compound & functional & remark & result \\
\hline
GaSb/In0.125Al0.1875Ga0.6875Sb on InP(001) & ML-HSE06 + SOC & this method failed a lab check & conduction band discontinuity ΔE$_{c}$ (positive if higher in In$_{0.125}$Al$_{0.1875}$Ga$_{0.6875}$Sb) -0.04 eV \\
Si0.5Ge0.5/Si0.8125Ge0.1875 on Si0.21875Ge0.78125(001) & ML-HSE06 + SOC & this method failed a lab check & conduction band discontinuity ΔE$_{c}$ (positive if higher in Si$_{0.8125}$Ge$_{0.1875}$) -0.30 eV \\
interface of CdSe$_{1-x}$Te$_{x}$ (x = 0.125) with Al$_{x}$Ga$_{1-x}$Sb (x = 0.25), coherently strained to (001)-oriented InAs & ML-HSE06 + SOC & this method failed a lab check & conduction band discontinuity ΔE$_{c}$ (positive if higher in Al$_{0.25}$Ga$_{0.75}$Sb) 0.89 eV \\
interface of GaAs$_{1-x}$Sb$_{x}$ (x = 0.875) with Al$_{0.1875}$Ga$_{0.8125}$As$_{0.125}$Sb$_{0.875}$, coherently strained to (001)-oriented GaAs & ML-HSE06 + SOC & this method failed a lab check & conduction band discontinuity ΔE$_{c}$ (positive if higher in Al$_{0.1875}$Ga$_{0.8125}$As$_{0.125}$Sb$_{0.875}$) 0.00 eV \\
interface of In$_{x}$Ga$_{1-x}$Sb (x = 0.125) with InAs, coherently strained to (110)-oriented AlSb & ML-HSE06 + SOC & this method failed a lab check & conduction band discontinuity ΔE$_{c}$ (positive if higher in InAs) -0.85 eV \\
interface of In$_{x}$Ga$_{1-x}$As (x = 0.125) with In$_{0.375}$Al$_{0.625}$As$_{0.5}$P$_{0.5}$, coherently strained to (001)-oriented GaAs & ML-HSE06 + SOC & this method failed a lab check & conduction band discontinuity ΔE$_{c}$ (positive if higher in In$_{0.375}$Al$_{0.625}$As$_{0.5}$P$_{0.5}$) 0.33 eV \\
interface of CdSe with In$_{x}$Al$_{1-x}$As (x = 0.25), coherently strained to (110)-oriented CdTe & ML-HSE06 + SOC & this method failed a lab check & conduction band discontinuity ΔE$_{c}$ (positive if higher in In$_{0.25}$Al$_{0.75}$As) 0.27 eV \\
interface of In$_{x}$Ga$_{1-x}$As (x = 0.8125) with In$_{x}$Ga$_{1-x}$As (x = 0.5), coherently strained to (110)-oriented InAs$_{0.3125}$P$_{0.6875}$ & ML-HSE06 + SOC & this method failed a lab check & conduction band discontinuity ΔE$_{c}$ (positive if higher in In$_{0.5}$Ga$_{0.5}$As) 0.02 eV \\